Surrogate-model predictions

Pnma PdGe(101) on P-3m1 Ge2As2Te5(0001) by ML-predicted r2SCAN+rVV10 (remark: this method failed a lab check: work of separation) → ideal work of separation 1.03 J/m^2
SrF2 (110) [Fm-3m] on a KN3 (112) [I4/mcm] substrate by ML-predicted r2SCAN+rVV10 → ideal work of separation 0.61 J/m^2
AlTi4N3 (0001) [P63/mmc] on a Ga2AsP (112) [P-4m2] [zincblende (110)] substrate by ML-predicted r2SCAN+rVV10 (remark: this method failed a lab check: work of separation) → ideal work of separation 3.15 J/m^2
Ta2GaC (0001) [P63/mmc] on a BN (100) [F-43m] substrate by ML-predicted r2SCAN+rVV10 (remark: this method failed a lab check: work of separation) → ideal work of separation 4.42 J/m^2
Pm-3m ZrRh3(100) on P-6m2 MoP(0001) by ML-predicted r2SCAN+rVV10 → ideal work of separation 5.52 J/m^2
P-62m Pd2Ge(10-10) on P4/mmm NbIr(101) by ML-predicted r2SCAN+rVV10 → ideal work of separation 3.5 J/m^2
Hf (0001) [P63/mmc] on a Cu (110) [Fm-3m] substrate by ML-predicted r2SCAN+rVV10 → ideal work of separation 3.76 J/m^2
Cs2PtC2 (10-10) [P-3m1] on a CaSnO3 (001) [Pnma] substrate by ML-predicted r2SCAN+rVV10 → ideal work of separation 0.56 J/m^2